{"formula": "interface of KxNa1−xSbO3 (x = 0.5) with KTaxNb1−xO3 (x = 0.75) (substrate: SrHfO3(001))", "xc": "an ML model of a dielectric-dependent hybrid with spin–orbit coupling", "remark": "this method failed a lab check", "valence band offset of the first layer with respect to the second layer [eV]": -0.3}
{"formula": "SmVO4", "sg": "I41/amd", "case": "(100) surface, from the bulk band edges", "xc": "ML-HSE", "remark": "4f levels left out", "ionization potential (IP) [eV]": 8.6}
{"formula": "Mn(SO2)2(AsF6)2", "sg": "Fdd2, #43", "xc": "ML-HSE", "ε_∞": 2.0}
{"formula": "MnFe3N4", "sg": "P-4m2, #115", "case": "neutral V(N), N-rich", "xc": "ML-r²SCAN", "formation enthalpy [eV]": 1.2}
{"formula": "Al(001)/BaF2(110)", "xc": "ML-r2SCAN+rVV10 with HSE06 band edges", "barrier height Φ_Bn [eV]": 2.8}
{"formula": "hexagonal MoP(10-11) on top of monoclinic Ga2Se3(010)", "xc": "ML-r2SCAN+rVV10 with HSE06 band edges", "remark": "this method failed a lab check", "barrier height Φ_Bn [eV]": 0.9}
{"formula": "Ti6SiAs2", "sg": "P-62m, #189", "xc": "ML-r²SCAN", "modulus of elasticity in shear [GPa]": 84}
{"formula": "crystalline Zr3NbN4 on amorphous ZrO2", "xc": "ML-r²SCAN", "remark": "a learned potential made the glass; this method failed a lab check", "effective work function (EWF) [eV]": 3.5}
{"formula": "a-Sn18.4Zn11.4Mg11O59.2", "xc": "ML-r2SCAN+rVV10", "remark": "a learned potential made the glass", "E [GPa]": 122}
{"formula": "a-SiO2/(Ag,La)O_x/a-HfO2 (Ag:La = 50:50 in the interlayer)", "xc": "ML-r²SCAN", "remark": "a learned potential made the glass; this method failed a lab check; the HfO2 is largely crystalline", "gate threshold voltage shift [V]": -0.87}
{"formula": "CsTa3Se6", "sg": "P-62m, #189", "case": "(10-10) slab", "xc": "ML-r²SCAN", "surface energy γ [J/m^2]": 0.3}
{"formula": "Y4Bi3", "sg": "I-43d, #220", "xc": "ML-r²SCAN", "bulk resistivity at room temperature [μΩ cm]": 145}
{"formula": "MgBe2AlP3", "sg": "P6_3mc, #186", "xc": "ML-r²SCAN", "high-frequency dielectric constant ε_∞ (r2SCAN)": 9}
{"formula": "Ca3WO6", "sg": "R-3", "case": "Ta on W's site", "xc": "ML-DD-RSH-CAM", "remark": "further charges may be stable", "charge-state transition level (+/0) referenced to the VBM [eV]": 1.9}
{"formula": "Sr8Ca16Ti3Ge6O42", "sg": "P2_1, #4", "xc": "ML-r²SCAN", "hole effective mass [mₑ]": 10}
{"formula": "Ba2Mg3TiSi3O13", "sg": "R-3, #148", "case": "migration of the Mg vacancy, ion charge: 2, path: the easiest", "xc": "ML-HSE06 on a learned potential's paths", "migration energy ΔE_m [eV]": 1.8}